Estimated by a model fitted to DFT

Fe(110) on NaTaO3(001) (orthorhombic perovskite structure) was studied in ML-predicted r2SCAN+rVV10 (remark: this method failed a lab check: a work of adhesion's change between two substrates), where its ideal work of separation (W$_{sep}$) equals 1.4 J m⁻².

Within ML-predicted r2SCAN+rVV10, the Pmc2$_{1}$ AlGaN$_{2}$(100) [wurtzite (11-20)]/P$\bar{3}$m1 Rb$_{2}$PtC$_{2}$(10$\bar{1}$0) interface is found to have a separation work of 0.5 J m⁻².

P6/mmm YGa2(11-20) on P63mc MgTe(11-20) was studied in ML-predicted r2SCAN+rVV10 (remark: this method failed a lab check: work of separation), where its separation work equals 0.9 J m⁻².

Within ML-predicted r2SCAN+rVV10, I4/mmm Mn2Au(103) on P-3m1 CaCd2P2(10-11) (remark: this method failed a lab check: work of separation) is found to have a separation work of 1.4 J m⁻².

Within ML-predicted r2SCAN+rVV10, the P6$_{3}$/mmc Re(10$\bar{1}$0)/P6$_{3}$/mmc Dy(0001) interface is found to have a separation work of 4 J m⁻².

Within ML-predicted r2SCAN+rVV10, the Pm$\bar{3}$m NbIr$_{3}$(100)/P$\bar{3}$m1 CaCd$_{2}$As$_{2}$(0001) interface (remark: this method failed a lab check: work of separation) is found to have a separation work of 2.4 J m⁻².

Within ML-predicted r2SCAN+rVV10, the La(001)/AlF$_{3}$(01$\bar{1}$2) (rhombohedral trifluoride type) interface (remark: this method failed a lab check: a work of adhesion's change between two substrates) is found to have an ideal work of separation (W$_{sep}$) of 1 J m⁻².

Within ML-predicted r2SCAN+rVV10, the Im$\bar{3}$m W(100)/P6$_{3}$/mmc Hf(10$\bar{1}$0) interface is found to have a separation work of 5.6 J m⁻².

Within ML-predicted r2SCAN+rVV10, Cmcm YGe(001) on I-42d MgSiAs2(110) (remark: this method failed a lab check: work of separation) is found to have a separation work of 1.5 J m⁻².

Pm-3m LaSn3(110) on Fd-3m ZnGa2O4(110) was studied in ML-predicted r2SCAN+rVV10 (remark: this method failed a lab check: work of separation), where its separation work equals 1.5 J m⁻².

the Fm$\bar{3}$m CaO(100)/F$\bar{4}$3m LiZnN(110) interface was studied in ML-predicted r2SCAN+rVV10, where its separation work equals 1.4 J m⁻².

Within ML-predicted r2SCAN+rVV10, the Pnma SrRuO$_{3}$(010)/Fm$\bar{3}$m BaO(100) interface (remark: this method failed a lab check: work of separation) is found to have a separation work of 3.1 J m⁻².